Output of a DFT surrogate (not calculations)

melt-quenched amorphous indium tin gallium tungsten oxide (Sn/(In+Sn+Ga+W) = 0.17, Ga/(In+Sn+Ga+W) = 0.09, W/(In+Sn+Ga+W) = 0.07)
functional: ML-r2SCAN+rVV10
remark: a learned potential made the glass
ρ: 6.76 g/cm3

melt-quenched amorphous lanthanum strontium oxide (Sr/(La+Sr) = 0.21)
functional: ML-DFT (r2SCAN)
remark: a learned potential made the glass
low-frequency dielectric constant: 23.2